Surrogate-model predictions

[ML-estimated HSE06] m-ZrO2, Sr on the Zr sublattice as a nearest neighbour of a single Ba atom replacing Zr (remark: shallow levels aren't counted): transition level above valence band (-2/-4) = 2.21 eV
[surrogate HSE06] cuprite (Cu2O), Ca on Cu's site next to interstitial Be: binding energy for Ca_Cu(+1) + Be_i(0) → Ca_Cu–Be_i(+1) = 0.65 eV
[surrogate r2SCAN] Si, Au interstitial in the -1 charge state, diamond-cubic: migration barrier = 0.69 eV
[estimated HSE06] zinc-blende GaP (space group F-43m), W_Ga-V_P complex: defect-pair binding energy for W_Ga(0) + v_P(-1) → W_Ga–v_P(-1) = 1.86 eV
[ML-predicted HSE06] α-quartz SiO2, complex of an extra, interstitial N atom and a Na_i interstitial (remark: shallow levels aren't counted): transition level above valence band (+2/+1) = 1.07 eV
[ML-predicted HSE06] zinc-blende GaAs, complex of one Ag atom in place of a host Ga atom and substitutional Te on the As site at nearest-neighbour separation (remark: shallow levels aren't counted): transition level for 0/-1 relative to the VBM = 0.3 eV
[ML-predicted r2SCAN] ZnSe, interstitially diffusing Fe [+2], zinc-blende: hopping barrier for long-range diffusion = 0.54 eV
[estimated HSE06] wurtzite AlN (space group P63mc), nearest-neighbour pair of interstitial N and the Mn_Al substitutional defect: fixed-charge binding energy (q = -4) = -0.81 eV